Machine-learning estimates, not calculations

With surrogate HSE06, we obtain for the Ge_Si-H_Si complex in 4H-SiC (space group P63mc) a binding energy (positive if they attract) (Ge_Si(0) + H_Si(0) → Ge_Si–H_Si(0)) of 0.19 eV.

With ML-estimated HSE06, we obtain for zinc at an indium site paired with a Co_i interstitial in bixbyite In2O3 (space group Ia-3) a binding energy (attraction positive) for Zn_In(0) + Co_i(+2) → Zn_In–Co_i(+2) of 1.73 eV.

Calculations on the Li_i-Ni_i complex in wurtzite ZnO with ML-estimated HSE06 yield a binding energy (positive if they attract) (between neutral defects) of 0.13 eV.

Calculations on substitutional Fe on the Si site paired with P at a site normally held by O at nearest-neighbour distance in α-quartz SiO2 (space group P3221) with surrogate HSE06 (remark: shallow levels aren't counted) yield a ε(+1/0) referenced to the valence band edge of 2.69 eV.